Machine-learning estimates, not calculations

At the ML-HSE06 level, a complex of an Ag-for-Ga substitution and interstitial Ga in alpha-GaN (remark: shallow levels aren't counted) shows a (2+/1+) CTL above the VBM of 0.13 eV.
At the ML-estimated HSE06 level, N on O's site next to a vacancy of Hf in HfO2 in Pca21 (remark: shallow levels aren't counted) shows a (1-/3-) CTL above the VBM of 2.95 eV.
At the ML-HSE06 level, a complex of substitutional Sc and substitutional vanadium in diamond (C) (remark: shallow levels aren't counted) shows a (2+/1+) CTL above the VBM of 0.73 eV.
At the ML-HSE06 level, a complex of a Mg-for-Si substitution and interstitial O in α-quartz SiO$_2$ (remark: shallow levels aren't counted) shows a (1+/0) CTL above the VBM of 1.37 eV.